| Compound | Method | Remark | Predicted Tauc gap [eV] |
|---|---|---|---|
| amorphous Ge18Sb26In17Se39 | ML-r2SCAN with HSE06's shift | a learned potential made the glass; this method failed a lab check | 0.44 |
| amorphous Ge54Si46 oxide | ML-r2SCAN with HSE06's shift | a learned potential made the glass; this method failed a lab check | 5.51 |